Predictions of a model fitted to DFT for real and hypothetical materials (not first-principles results).

Calculations on a Mo3Ge(110) [Pm-3n] contact on Al5C3N(0001) [P6_3/mmc] with ML-r²SCAN+rVV10 with HSE06 band edges (remark: this method failed a lab check) yield an n-type Schottky barrier height of 0.60 eV.

Calculations on Zr3LiTe6 (P6/mmm) with ML-PBEsol yield a room-temperature resistivity of 88 micro-ohm cm.

Calculations on melt-quenched amorphous Bi0.44W0.33Ga0.23O2 with ML-r2SCAN (remark: a learned potential made the glass) yield a total dielectric constant (electronic + ionic) of 16.4.

With ML-r²SCAN+rVV10 with HSE06 band edges, we obtain for the antimony(0001)/single-layer WSi2N4 contact (remark: this method failed a lab check) an n-type Schottky barrier height of 1.22 eV.

With ML-r2SCAN, we obtain for Os3Mg2S8 (R-3m) a mean κ_lat at 300 K with no phonon–isotope scattering (r2SCAN phonon BTE) of 9.0 W m-1 K-1.

Calculations on SnCr3S8 (R-3m) with ML-r2SCAN yield a bulk modulus B of 42.5 GPa.

With ML-r²SCAN+rVV10, we obtain for the tantalum diselenide/single-layer hafnium diselenide contact an unrelaxed work of adhesion of 0.26 J/m2.

With ML-HSE06, we obtain for the (010) surface of CaBiVO5 (P21/c) (from the bulk band edges) an ionization potential of 8.02 eV.

With ML-r2SCAN, we obtain for KCr2C(0001) (P6_3/mmc) a surface energy σ of 0.29 J/m2.

With ML-r²SCAN+U, we obtain for KBi2MnO6 (R3) a hole mass of 4.1 m0.

With ML-r²SCAN+rVV10 with HSE06 band edges, we obtain for a TmIn3(110) [Pm-3m] contact on lanthanum yttrium oxide (001) [Pnma] (remark: this method failed a lab check; 4f levels left out) an n-type Schottky barrier height of 2.38 eV.

Calculations on the indium phosphide/Hg0.125Zn0.25Cd0.3125Mg0.3125Se heterojunction on a (001) Zn0.375Cd0.625Se substrate with ML-HSE06 + spin-orbit coupling (remark: this method failed a lab check) yield a valence band step from Hg0.125Zn0.25Cd0.3125Mg0.3125Se to InP of 0.52 eV.